Estimates, from a fitted model

ML-estimated total thermal conductivity [W/(m K)]
orthorhombic H$_{2}$S$_{0.6}$O$_{0.4}$ (space group Pbcm) is 2.34
P$_{3}$Se$_{8}$ is 2.27
CaSn$_{2}$As$_{2}$ is 2.17
SnTa$_{3}$S$_{6}$ is 5.4
LiCuPd2S4 is 3.11
Ba$_{4}$ErGa$_{3}$O$_{10}$ is 1.63
Tl$_{3}$AsO$_{3}$ is 0.77
Ti$_{0.1}$Tm$_{2}$Sn$_{1.9}$O$_{7}$ is 2.28
P$_{3}$Pt is 23.0
AlAgPb2Se4 is 0.438
Ba$_{3}$Hf$_{2}$S$_{7}$ is 0.96
cubic TmFeAs (space group F$\bar{4}$3m) is 3.33
AgBiSeCl2 is 0.408
Hf0.1Nb0.9B2 is 77
Rb3Bi2I6Cl3 is 0.236
YbSe2Bi2 is 0.82
Sn$_{0.86}$Y$_{0.14}$O$_{1.926}$ is 13.1
Ho$_{3}$NbO$_{4.2}$Te$_{2.8}$ is 1.65
monoclinic SiPdS$_{3}$ (space group C2/m) is 8.2
CsH0.8F0.2 is 1.00
YAgTa is 20.5
TiZn$_{2}$Cl$_{4}$O$_{14}$ is 1.48
V$_{2}$Se$_{5}$ is 1.67
KBi(MoSe$_{4}$)$_{2}$ is 0.83